Estimated by a model fitted to DFT

| formula | symmetry | system | method | remark | result |
|---|---|---|---|---|---|
| β-Ga2O3 | - | interstitial H next to an extra, interstitial Li atom | ML-estimated HSE06 | - | energy lowering upon pairing, H_i(+1) + Li_i(+1) → H_i–Li_i(+2) -0.23 eV |
| β-Si3N4 | P63/m | H interstitial beside Zr in place of one Si atom | estimated HSE06 | shallow levels aren't counted | -1/-2 transition level relative to the CBM (downward) 0.62 eV |
| MgO | Fm-3m | F at a site normally held by O adjacent to substitutional Sn on the Mg site | ML-predicted HSE06 | - | charge-conserving binding energy for F_O(+1) + Sn_Mg(-1) + e⁻ → F_O–Sn_Mg(-1) 1.53 eV |
| BN | - | vacancy-assisted Lu on B sites (with V_B) with charge -3, zinc-blende | surrogate r2SCAN | - | diffusion barrier 3.76 eV |
| wurtzite ZnO | P63mc | Na on Zn's site next to interstitial N | ML-predicted HSE06 | shallow levels aren't counted | transition level above valence band (0/-1) 1.74 eV |
| c-In2O3 | - | sulfur substituting for oxygen beside a Li_In substitution | ML-HSE06 | shallow levels aren't counted | energy of the +5/+4 transition above the valence band top 0.81 eV |
| wurtzite GaN | - | complex of As on the N site and a Se_N substitution | ML-HSE06 | shallow levels aren't counted | transition level below conduction band (+2/+1) 2.91 eV |
| InGaZnO4 | P2/m | single F interstitial next to the P_Ga substitutional defect, an ordered alloy | surrogate HSE06 | - | binding energy (positive if they attract) (P_Ga(+2) + F_i(0) → P_Ga–F_i(+2)) 0.13 eV |
| α-Al2O3 | - | C substituting for O next to Sn replacing an Al atom | surrogate HSE06 | shallow levels aren't counted | +7/+5 ionization level above the VBM 0.21 eV |
| 3C-SiC | - | Ag on C's site next to Cl on C's site | estimated HSE06 | shallow levels aren't counted | ε(+3/+2) − E_V 0.17 eV |
| hafnon, HfSiO4 | - | 1NN complex of La on the Si sublattice with K at an interstitial site | estimated HSE06 | - | binding energy associated with La_Si(-1) + K_i(+1) → La_Si–K_i(0) 0.78 eV |
| baddeleyite (ZrO2) | - | F on O's site next to P on O's site | estimated HSE06 | - | complex binding energy, F_O(+1) + P_O(-1) → F_O–P_O(0) 0.45 eV |
| monoclinic HfO2 | - | In on Hf's site next to interstitial O | surrogate HSE06 | - | binding energy, neutral complex from neutral partners 0.9 eV |
| diamond cubic Si | Fd-3m | Ru in place of one Si atom paired with S substituting for Si | ML-predicted HSE06 | - | binding energy of the +1 complex 1.56 eV |
| zinc-blende GaP | - | Cd atom occupying a Ga site paired with a N interstitial | estimated HSE06 | shallow levels aren't counted | 0/-1 thermodynamic level (from VBM) 0.95 eV |
| HfZrO4 | Pc | Ca on the Hf site next to a missing Hf atom, an ordered alloy | surrogate HSE06 | - | charge-neutral pair binding energy 1.38 eV |
| Ge | Fd-3m | vacancy-mediated Fe diffusion, diamond-cubic, on Ge's site, paired with a vacancy of Ge, charge -2 | ML-predicted HSE06 | - | migration barrier 1.11 eV |
| wurtzite AlN | - | complex of a Na_Al substitution and an extra, interstitial Ni atom | surrogate HSE06 | shallow levels aren't counted | 0/-1 charge-state transition energy above the VBM 2.42 eV |
| alpha-SnO | - | nearest-neighbor pair of a vacant O site and P in place of one O atom | ML-HSE06 | - | fixed-charge binding energy (q = -1) 0.36 eV |
| zinc-blende GaSb | F-43m | Se-on-Sb substitution with a vacancy on the Ga sublattice as its nearest neighbour | ML-estimated HSE06 | - | neutral-state association energy 1.5 eV |
| zinc-blende ZnTe | - | Co_i, q = 0 | ML-HSE06 | - | hopping barrier for long-range diffusion 0.35 eV |
| wurtzite BeO | P63mc | Ga_Be-O_Be pair | ML-estimated HSE06 | shallow levels aren't counted | transition level above valence band (+3/+2) 0.78 eV |
| cubic diamond (C) | - | As_C-La_C complex | ML-predicted HSE06 | - | binding energy (positive if they attract) (As_C(+1) + La_C(-1) → As_C–La_C(0)) 0.62 eV |
| anatase TiO2 | I41/amd | Cl_O-Mo_Ti complex | estimated HSE06 | - | binding energy with pair and constituents neutral -0.03 eV |
| InP | F-43m, cubic | interstitial vanadium diffusion, zinc-blende, q = +1 | ML-estimated DFT (r2SCAN) | - | migration barrier 1 eV |
| bixbyite Y2O3 | - | K_Y substitution paired with a V_O vacancy | ML-HSE06 | - | binding energy when E_F lies at mid-gap 1.95 eV |
| rhombohedral LaAlO3 | - | Ge_Al-N_O pair | ML-estimated HSE06 | - | binding energy (positive if they attract) (Ge_Al(+1) + N_O(+1) → Ge_Al–N_O(+2)) 0.1 eV |
| ZrSiO4 | I41/amd | migration of interstitial As, zircon-type, charge +3 | ML-r2SCAN | - | hopping barrier for long-range diffusion 1.29 eV |
| orthorhombic Si2N2O | - | nearest-neighbor pair of tin substituting for silicon and beryllium on the silicon site | estimated HSE06 | - | binding energy at E_F = the conduction band's bottom -1.53 eV |
| rutile GeO2 | - | complex of a germanium vacancy and the germanium vacancy | ML-HSE06 | - | binding energy of the -4 complex 0.8 eV |